Compound, Symmetry, Case, Theory, Remark, Result
a-Si₀.₉₂Mg₀.₀₈O₀.₇₅N₀.₇₈, -, -, ML-r2SCAN with HSE06's shift, a learned potential made the glass; this method failed a lab check, predicted Tauc-plot optical bandgap 5.12 eV
magnesium silicon diphosphide, I4̄3m, -, ML-DFT-r2SCAN, -, ion-clamped dielectric constant (r²SCAN) 7.64
Cd2OTe, I-42d, interstitial H, "an ML model of the study of a defect (r2SCAN, against HSE06's band edges)", further charges may be stable, "defect formation energy E_f (EF at midgap, most favorable chemical potentials) -0.01 eV"
CoCl₂·4H₂O, P2₁/c, -, ML-DFT-r2SCAN, -, electron effective mass m* 42 mₑ
Cu host with Au solute at T = 800 K, -, -, ML-DFT-r2SCAN, -, free energy of solute segregation to grain boundaries -0.32 eV
NaLi₂InCl₆, P1̄, -, ML-DFT-r2SCAN, without LO-TO splitting, ω_max(Γ) 348 1/cm
BaSi₂As₄H₃Pt₂, P1, -, ML-r2SCAN+rVV10, -, shear modulus μ 25.4 GPa
Cu₃Al (001) [Pmmn]/Bi (0001) [R3̄m] junction, -, -, ML-r2SCAN+rVV10, this method failed a lab check, separation work 0.98 J m⁻²
"interface of PbTiO₃ with LaAlO₃, (001) orientation, at the in-plane lattice constant of PbTiO₃", -, -, an ML model of a dielectric-dependent hybrid with spin–orbit coupling, this method failed a lab check, Ec(LaAlO₃) - Ec(PbTiO₃) 1.90 eV
amorphous B52Si28Ni20 oxide, -, -, ML-r2SCAN+rVV10, a learned potential made the glass, ΔEf -2.55 eV atom⁻¹
AlAs (110) [F4̄3m]/Ta₃N₅ (001) [Cmcm] heterointerface, -, -, ML-r2SCAN+rVV10 with HSE06 band edges, -, Ev(AlAs) - Ev(Ta₃N₅) 1.17 eV
ordered CdTe₀.₈Se₀.₂, F4̄3m, -, ML-r2SCAN and r2SCAN+rVV10, -, optical dielectric constant 7.37
YH₂/GaAs (100) interface, -, -, ML-r2SCAN with HSE06 band edges, this method failed a lab check, Schottky barrier Φn 0.31 eV
dicesium disulfide, P6̄2m, arsenic substitutional on sulfur (As(S)), ML-DFT-HSE06, further charges may be stable, trap level Et − Ev (0/-) 2.03 eV
"ZrO₂–NiZr interface, with 2 interfacial O atoms per nm²", -, -, ML-DFT-r2SCAN, a learned potential made the glass; this method failed a lab check, WF_eff 3.66 eV
potassium germanium fluoride, P3̄m1, oxygen substitutional on fluorine (O(F)), ML-r2SCAN with HSE06 band edges, further charges may be stable, trap level Et − Ev (+/0) 1.83 eV
AuZnBi, R3̄m, (101̄7) surface, ML-r2SCAN+rVV10, -, surface energy γ 0.69 J m⁻²
Pb₂Ti₃O₈, C2/m, "hydrogen interstitial (Hᵢ), in the growth limit that most favours this defect", ML-r2SCAN+rVV10 with HSE06 band edges, further charges may be stable, defect formation energy at mid-gap 0.50 eV
Be₂Te₇Cl₆, Pnnm, zinc interstitial (Znᵢ), ML-r2SCAN+rVV10 with HSE06 band edges, further charges may be stable, trap level Et − Ev (0/-) 1.46 eV
Ti6TaPd9, Fmmm, -, ML-DFT-r2SCAN, -, Drude plasma frequency 2.93 eV
CsZr₇Ga₁₅F₄₅, P2/m, -, ML-DFT-HSE06, -, predicted E_gap 0.76 eV
NbMo2Te4Se2, R3m, -, ML-r2SCAN+rVV10, -, ΔHf -0.50 eV atom⁻¹
magnesium silicon arsenide, I4̄2d, oxygen substitutional on arsenic (O(As)), ML-DFT-HSE06, further charges may be stable, trap level Et − Ev (+/0) 0.66 eV
SrIn₅Pt₂, Immm, (103) surface, ML-DFT-r2SCAN, -, r²SCAN adsorption energy of O -0.39 eV